{"compound": "Cu(100)/monolayer Bi₂Se₃", "method": "ML-r²SCAN+rVV10", "unrelaxed work of separation [J/m²]": 1.5}